# Learned estimates of DFT results (not calculations)

ML-DFT-HSE06 predicts that ZnMgCu2O4 (Amm2) has an electronic permittivity of 4.3.